CaHAt (P4/nmm) was studied in ML-r²SCAN+rVV10 and r²SCAN, where its electron polaron mass equals 0.78 m_e.

Within ML-DFT (r2SCAN), Mg<sub>2</sub>MnNd<sub>2</sub>S<sub>7</sub>Sr (P2<sub>1</sub>/m) (evaluated at temperature T = 300 K) is found to have a median lifetime (heat carriers) of 5.4 ps.

Within ML-r²SCAN + SOC, Cl<sub>3</sub>FRb<sub>4</sub> (Cmmm) is found to have a r2SCAN gap with the coupling of 5.48 eV.

BaC<sub>6</sub>CuK<sub>2</sub>O<sub>12</sub> (Fmmm) was studied in ML-r²SCAN shifted to the HSE06 gap, where its refractive index at 589 nm (along c) equals 1.58.